formula	functional	remark	EWF [eV]
crystalline Ti₃Ir on a-ZrO₂	ML-r²SCAN	a learned potential made the glass; this method failed a lab check	3.7